Learned estimates of DFT results for known or invented materials:

With ML-DFT (r2SCAN), we obtain for Ni4Sn2Te17S21 (space group Pm-3m, #221) a modulus of rigidity (G) of 19 GPa.

With ML-DFT (r2SCAN), we obtain for Li3Ru17 (space group P-6m2, #187) a plasma energy ħω_p of 4.9 eV.

Calculations on LiAgFe2S4 (space group Pc) with ML-r2SCAN+rVV10 yield a modulus of rigidity (G) of 16 GPa.

Calculations on SrHf6N8 (space group Pmm2) with ML-r2SCAN+rVV10 yield a ΔHf of -1.9 eV per atom.

Calculations on the ZrSi2–InAlAs2(110) interface with ML-DFT (r2SCAN) yield an interface energy of 0.6 J/m^2.

Calculations on K9RbNa2Se2S4 (space group P-1, #2) with ML-r2SCAN+rVV10 yield a hole effective mass of 7 m₀.

With ML-r2SCAN+rVV10 with HSE06 band edges, we obtain for F-43m AlAs(110) on C2/c Nb2O5(100) a hole barrier from AlAs into Nb2O5 of 3.1 eV.

With an ML model of the study of adsorption in HSE06+D4 (starting from r2SCAN+rVV10's structures), we obtain for TbMnMo5S8(001) surface (space group P1, #1) an adsorption energy ΔE_H calculated with HSE06+D4 of 0.0 eV.

Calculations on YTi2TaO8 (space group C2/m, #12) with ML-DFT (r2SCAN) yield a hole effective mass of 2.0 m₀.

With ML-DFT (r2SCAN), we obtain for Ta2MoC3 (space group C2/m, #12) a ΔHf of -0.4 eV per atom.

Calculations on the ScSi–F-terminated diamond(111) interface with ML-r2SCAN with HSE06 band edges (remark: this method failed a lab check) yield an electron Schottky barrier of 0.5 eV.

Calculations on Hf2TiO6 (space group C2/m, #12) with ML-DFT (r2SCAN) yield a modulus of rigidity (G) of 74 GPa.

With ML-r2SCAN+rVV10, we obtain for NbP(001) (I41md)/InP(100) (F-43m) (remark: this method failed a lab check) an ideal work of separation (W_sep) of 3.3 J/m^2.

Calculations on Hf4InC(101) surface (space group C2/m, #12) with ML-DFT (r2SCAN) yield an E_vac − EF of 4.0 eV.

Calculations on LaS on GaAs(110) with ML-r2SCAN with HSE06 band edges (remark: this method failed a lab check) yield an electron Schottky barrier of 0.7 eV.

With ML-DFT (r2SCAN), we obtain for one nickel and one rhodium atom with their lattice sites swapped in SrNiRhSi2 (space group P4/nmm, #129) (charge: 0) an antisite pair formation energy (nearby sites) of 0.1 eV.